None of the values below was calculated or measured; each is a machine-learned estimate of what the named method would yield. Some random noise has been added.

[ML-HSE06] The binding energy for neutral pair from neutral constituents (> 0 is attractive) for the Ta_i–Co_Ge center in zinc-blende SiGe (F-43m, cubic, long-range-ordered alloy) is about 2.60 eV.
Our ML-HSE06 estimate of the binding energy (positive if they attract) (between neutral defects) for Au on Si's site next to Pt on Ge's site in zinc-blende SiGe (F-43m, an ordered alloy) is about 0.5 eV.
For a vacancy with four Sb on neighbouring lattice sites in diamond cubic Si after capturing an interstitial Fe atom, ML-HSE06 gives the interstitial binding energy (relative to the existing neutral cluster and a distant neutral interstitial, positive if bound) as 1.5 eV.
ML-HSE06 | the complex formed when the Zr_i defect joins a vacancy decorated with three Se on adjacent substitutional sites in diamond cubic silicon | neutral-interstitial binding energy | 1.85 eV
ML-HSE06 total binding energy (energy released on assembling the neutral cluster from isolated neutral defects) for a vacancy whose nearest neighbours include one In and one Be in Ge: 2.00 eV.
Modelling a vacancy decorated with three As and one C on adjacent substitutional sites in diamond-cubic germanium (No. 227) (remark: all defects neutral) with ML-HSE06, one finds that the total vacancy-dopant binding energy is 5.3 eV.
With the ML-HSE06 functional, the binding energy of the complex (isolated defects minus complex) for neutral pair from neutral constituents for a vacancy of Ge next to Cr on Ge's site in diamond-cubic Ge (Fd-3m) works out to about 1.5 eV.
The entry for the (Mo_i–Zr_Si) defect complex in diamond cubic silicon records the ML-HSE06 binding energy of the complex (neutral pair from neutral constituents, positive = bound) as 1.57 eV.
In the case of Ca on Si's site next to interstitial F in diamond cubic Si (Fd-3m), the complex binding energy for neutral defects (energy cost of separating the pair) from ML-HSE06 is 2.08 eV.
